{"formula": "Ca4Bi2O9", "sg": "R32, no. 155", "case": "(10-14) face", "xc": "ML-r²SCAN", "ionization potential [eV]": 5.12}
{"formula": "Sr7Ti(YO3)6", "sg": "R-3, no. 148", "case": "Zr_Y defect, defect formation energy minimized over growth conditions", "xc": "ML-r²SCAN with HSE06 band edges", "remark": "further charges may be stable", "formation energy with Fermi level in mid gap [eV]": -1.30}
{"formula": "junction between Zn0.625Mg0.375S0.375Se0.625 and Hg0.0625Zn0.1875Cd0.75S, coherently strained to (001)-oriented Al0.375Ga0.625P", "xc": "ML-HSE06+SOC", "remark": "this method failed a lab check", "electron barrier from the first layer into the second [eV]": -0.93}
{"formula": "alumina covered by BaRu, with 4.5 O/nm² at the interface", "xc": "ML-r²SCAN", "remark": "a learned potential made the glass", "unrelaxed work of separation [J/m²]": 2.00}
{"formula": "Sc0.6Sn0.4O1.7/silicon interface", "xc": "ML-r²SCAN with hybrid band edges", "remark": "a learned potential made the glass; this method failed a lab check", "electron barrier [eV]": 0.27}
{"formula": "ZrSc3In8S4", "sg": "P2/m", "xc": "ML-r²SCAN", "energy of formation [eV per atom]": -0.94}
{"formula": "Sr3Al2Cu6O13", "sg": "P-1", "xc": "ML-r²SCAN", "bulk modulus [GPa]": 97}
{"formula": "a-As-Se-Ge (40 at.% Se and 14 at.% Ge, balance As)", "xc": "ML-r²SCAN+rVV10", "remark": "a learned potential made the glass", "density [g/cm³]": 4.49}
{"formula": "Sm4Sb3Se", "sg": "P2/c", "case": "(121) surface", "xc": "ML-r²SCAN", "surface energy [J/m²]": 0.58}
{"formula": "Ca6Ho2Ga16Ir3Pd9", "sg": "P-4m2, no. 115", "xc": "ML-r²SCAN", "plasma frequency [eV]": 3.67}
{"formula": "PrSn2", "sg": "Cmmm, no. 65", "case": "(010) face", "xc": "ML-r²SCAN", "work function [eV]": 3.90}
{"formula": "Ra2RuO4", "sg": "I4/mmm, no. 139", "xc": "ML-r²SCAN", "energy of formation [eV per atom]": -2.16}
{"formula": "TlPbTiTaS6", "sg": "P2_1/m, no. 11", "case": "V_Pb defect, defect formation energy minimized over growth conditions", "xc": "ML-r²SCAN with HSE06 band edges", "remark": "further charges may be stable", "formation energy with Fermi level in mid gap [eV]": 0.50}
{"formula": "CuAu(101) bonded to strontium molybdate (112) (scheelite type)", "xc": "ML-r²SCAN+rVV10", "remark": "this method failed a lab check", "work of separation [J/m²]": 0.62}
{"formula": "Y3PtZn3", "sg": "P-3m1, no. 164", "xc": "ML-r²SCAN", "estimated band gap [eV]": 0.00}
{"formula": "junction between β-In0.5Al0.5GaO3 and β-Ga1.25Al0.75O3, coherently strained to (−201)-oriented β-In0.25Ga1.75O3", "xc": "an ML model of a dielectric-dependent hybrid+SOC", "remark": "this method failed a lab check", "hole barrier from the first layer into the second [eV]": 0.38}
{"formula": "tetragonal molybdenum disilicide (110)/tetragonal praseodymium oxychloride (001) interface", "xc": "ML-r²SCAN+rVV10", "remark": "this method failed a lab check", "work of separation [J/m²]": 0.46}
{"formula": "Zr2Ge3", "sg": "Pmma", "case": "(011) surface", "xc": "ML-r²SCAN", "work function [eV]": 4.32}
{"formula": "Cs2K2NaPaSe7", "sg": "P2/m, no. 10", "xc": "ML-HSE06", "estimated band gap [eV]": 1.95}
{"formula": "iron phosphate", "sg": "P3_121, no. 152", "xc": "ML-r²SCAN", "mean linear thermal expansion at 300 K [ppm/K]": 11.7}
{"formula": "Sr2TeBr2", "sg": "P-3m1, no. 164", "xc": "ML-r²SCAN+rVV10", "mean lattice thermal conductivity with one isotope of each element at 300 K by the Boltzmann equation in r2SCAN [W/(m K)]": 2.23}
{"formula": "a-ITZO (Zn:In:Sn = 42:38:20)", "xc": "ML-r²SCAN", "remark": "a learned potential made the glass", "static dielectric constant": 15.1}
{"formula": "Ba2VN3", "sg": "Cmce, no. 64", "case": "K_Ba defect, defect formation energy minimized over growth conditions", "xc": "ML-r²SCAN with HSE06 band edges", "remark": "further charges may be stable", "formation energy with Fermi level in mid gap [eV]": 0.38}
{"formula": "amorphous Si79Sr21 oxide", "xc": "ML-r²SCAN", "remark": "a learned potential made the glass", "static dielectric constant": 5.99}
{"formula": "SrMgGe", "sg": "Pnma, no. 62", "case": "As_Ge defect", "xc": "ML-HSE06", "remark": "further charges may be stable", "transition level above valence band (+1/0) [eV]": 0.37}
{"formula": "In3N", "sg": "Imm2", "xc": "ML-LDA", "shear modulus [GPa]": 19.8}
{"formula": "ordered In0.875Ga0.125P", "sg": "F-43m, no. 216", "case": "H_i defect", "xc": "an ML model of the study of a defect (r²SCAN+rVV10, against HSE06's band edges)", "remark": "further charges may be stable", "defect's formation energy in mid-gap, under the growth that favours it [eV]": 1.53}
{"formula": "amorphous Al53Ti26Y21 oxide", "xc": "ML-r²SCAN with HSE06's shift", "remark": "a learned potential made the glass; this method failed a lab check", "estimated Tauc gap [eV]": 4.47}
{"formula": "Ag2As2Se3S", "sg": "C2, no. 5", "case": "N_S defect", "xc": "ML-r²SCAN with HSE06 band edges", "remark": "further charges may be stable", "transition level above valence band (0/-1) [eV]": 0.08}
{"formula": "a-Se-Sb-Ge (14 at.% Sb and 3 at.% Ge, balance Se)", "xc": "ML-r²SCAN+D3", "remark": "a learned potential made the glass", "estimated gap without tail states [eV]": 1.27}
{"formula": "YbZn", "sg": "Pm-3m, no. 221", "case": "(111) face", "xc": "ML-r²SCAN", "surface energy [J/m²]": 1.08}
{"formula": "Pd5In3/gallium nitride (0001) stack", "xc": "ML-r²SCAN", "interface energy [J/m²]": 1.59}